Machine-learning estimates, not calculations

aluminum (100) [Fm-3m]/tantalum arsenide (001) [I4_1md] interface by estimated r²SCAN+rVV10 => work of separation (WoS) 3.98 J m⁻²
Ta2GaC (0001) [P6_3/mmc]/sodium (110) [Im-3m] interface by estimated r²SCAN+rVV10 => work of separation (WoS) 1.64 J m⁻²
ZrRh3 (111) [Pm-3m]/gold (100) [Fm-3m] interface by estimated r²SCAN+rVV10 => work of separation (WoS) 3.42 J m⁻²
copper monotelluride (001) [Pmmn]/Zr5Al3C (10-11) [P6_3/mcm] interface by estimated r²SCAN+rVV10 => work of separation (WoS) 1.77 J m⁻²
tantalum diantimonide (20-1) [C2/m]/titanium diselenide (0001) [P-3m1] interface by estimated r²SCAN+rVV10 => work of separation (WoS) 0.38 J m⁻²
Zr5Al3C (10-10) [P6_3/mcm]/dinickel silicide (101) [Pnma] interface by estimated r²SCAN+rVV10 => work of separation (WoS) 3.79 J m⁻²
P-6m2 GaSe(0001) on Fm-3m BaF2(111) by estimated r²SCAN+rVV10 => work of separation (WoS) 0.23 J m⁻²
Im-3m Mo(111) on Fm-3m Cu(110) by estimated r²SCAN+rVV10 => work of separation (WoS) 3.83 J m⁻²
lanthanum yttrium oxide (110) [Pnma]/germanium telluride (110) [Fm-3m] interface by estimated r²SCAN+rVV10 => work of separation (WoS) 0.7 J m⁻²
sodium (110) on C-terminated Ti3AlC (111) (antiperovskite type) by estimated r²SCAN+rVV10 (remark: this method has passed no lab check, and failed one on pairs that react) => interfacial cleavage energy 1.48 J m⁻²
R3m InSe(0001) on P-3m1 MgI2(0001) by estimated r²SCAN+rVV10 => work of separation (WoS) 0.22 J m⁻²
yttrium dodecaboride (110) [Fm-3m]/calcium (110) [Fm-3m] interface by estimated r²SCAN+rVV10 => work of separation (WoS) 2.81 J m⁻²